Estimates for ideal, clean interfaces

[ML-estimated r2SCAN+rVV10] ZrGe(010) grown on LiF(100) (remark: this method failed a lab check: work of separation): work of separation = 0.53 J/m2
[ML-estimated r2SCAN+rVV10] Ir(100) grown on Nd2O3(01-11) (remark: this method failed a lab check: work of separation): work of separation = 1.89 J/m2
[ML-estimated r2SCAN+rVV10] Ba3In2O6(001) grown on PbSe(100): work of separation = 1.15 J/m2
[ML-estimated r2SCAN+rVV10] Ba3Nb2O8(0001) grown on CaWO4(001): work of separation = 0.48 J/m2
[ML-estimated r2SCAN+rVV10] Cu(111) grown on tetragonal GeO2(100) (remark: this method failed a lab check: work of separation): work of separation = 0.69 J/m2
[ML-estimated r2SCAN+rVV10] NbN(110) (rock salt type)/Ce(111) interface (remark: this method has passed no lab check, and failed one on pairs that react): work of separation = 3.59 J/m2
[ML-estimated r2SCAN+rVV10] HfO2(−111) (baddeleyite structure)/Zr(0001) interface (remark: this method failed a lab check: a work of adhesion's change between two substrates): work of separation = 2.3 J/m2
[ML-estimated r2SCAN+rVV10] TiRe(110) grown on Zr2Se(100): work of separation = 2.9 J/m2
[ML-estimated r2SCAN+rVV10] Cmcm VB(111) on P63/mmc Zn(0001): work of separation = 2.58 J/m2
[ML-estimated r2SCAN+rVV10] ZrNi3(0001) grown on CoSn2(100): work of separation = 2.62 J/m2
[ML-estimated r2SCAN+rVV10] I4/mmm SrGa4(103) on Pm-3m MgPd(110): work of separation = 1.86 J/m2
[ML-estimated r2SCAN+rVV10] Sb2TeSe2(0001) grown on SbI3(0001): work of separation = 0.27 J/m2
[ML-estimated r2SCAN+rVV10] Ta4AlC3(0001) grown on FeSn(10-10): work of separation = 3.54 J/m2
[ML-estimated r2SCAN+rVV10] BaNbO3(100) grown on TiC(100): work of separation = 1.95 J/m2
[ML-estimated r2SCAN+rVV10] SnO2(110) grown on TeO2(100): work of separation = 0.67 J/m2
[ML-estimated r2SCAN+rVV10] Pm-3m LaPb3(100) on C2/m ZnV2O6(10-1) (remark: this method failed a lab check: work of separation): work of separation = 1.68 J/m2